Task: estimate the ML-r²SCAN+rVV10 result for Sr3TlIn [Pm-3m].
Answer: estimated VBM–CBM gap 0.00 eV

Task: estimate the ML-r2SCAN result for MgZnGeO4 [P4122].
Answer: bulk modulus K 181 GPa

Q: What does ML-r²SCAN+rVV10 give for non-crystalline Te0.58Sb0.18As0.14Se0.1 (remark: a learned potential made the glass)?
A: The Young modulus is 20.0 GPa.

Task: estimate the ML-r²SCAN+rVV10 result for Ba2Au [P-3m1].
Answer: unscreened plasma frequency 2.88 eV

Q: What does ML-r²SCAN+rVV10 with HSE06 band edges give for Te(10-10) deposited on SrTiO3(110)?
A: The VBO (Te − SrTiO3) is 2.37 eV.

Q: What does ML-r2SCAN give for amorphous B73Te27 oxide (remark: a learned potential made the glass)?
A: The static k value is 7.7.

Q: What does ML-r2SCAN give for the CrPt/a-ZrO2 interface (remark: a learned potential made the glass; this method failed a lab check)?
A: The gate electrode EWF is 4.41 eV.

Q: What does ML-r2SCAN give for TiNbFe2Ir2Al2 [P-4m2]?
A: The unscreened plasma frequency is 2.73 eV.

Q: What does ML-r²SCAN+rVV10 give for amorphous 31.6La<sub>2</sub>O<sub>3</sub>–43.4HfO<sub>2</sub>–25ZrO<sub>2</sub> (mol%) (remark: a learned potential made the glass)?
A: The Young modulus is 105 GPa.

Q: What does ML-r²SCAN+rVV10 with HSE06 band edges give for Ti5Si3(10-11)/Ca2ZnN2(110) (remark: this method failed a lab check)?
A: The Ec − EF at the interface is 0.17 eV.

Task: estimate the ML-r²SCAN with HSE06 band edges result for the Nb_Sn defect in SnS [P42/mmc] (remark: further charges may be stable).
Answer: (0/+) CTL above the VBM 0.22 eV

Q: What does ML-r²SCAN+rVV10 with HSE06 band edges give for Ho2O2Se(01-11) deposited on orthorhombic CsPbBr3(010) (remark: 4f levels left out)?
A: The VBO (Ho2O2Se − CsPbBr3) is 0.15 eV.